Estimates, from a fitted model

compound | ML-estimated a-axis lattice constant [angstroms]
Co0.65Ni0.35Sb3 (Im-3) is 9.31
Co0.69MnSn2.31 (F-43m) is 7.56
Mn2Ce (Fd-3m) is 7.80
La2Ni3Sb10 (P4/mbm) is 7.87
H6O12P2S3 (R3c) is 8.43
InTb3B (Pm-3m) is 4.688
Pb3Sb4(OF)6 (I-43m) is 8.40
Al14Pb (P3m1) is 7.03
KMnErBaO5 (P4mm) is 4.779
Au0.95Zr0.05 (Fm-3m) is 7.27
Sr3Tl10Br16 (I4/m) is 9.18
Sm0.15Zr0.85 (Fm-3m) is 5.871
K2As3 (I4/mmm) is 8.22
V2DyLaO8 (I41/amd) is 7.34
Pd4SrP2 (P42/mnm) is 9.22
Na7B13 (R-3m) is 3.702
Zn2K6S5 (P42/mnm) is 7.27
NaLi4.5Yb0.5Sn4 (R3m) is 5.850
Li0.7Fe1.3OHSe (P4/nmm) is 3.952
SrNi4Fe (F-43m) is 6.60
SnMnCu (P63/mmc) is 4.912
RuSnSm (P4/nmm) is 5.122
RuPdGe (P-62c) is 6.60
Zn0.77Cd0.23S (P63mc) is 3.908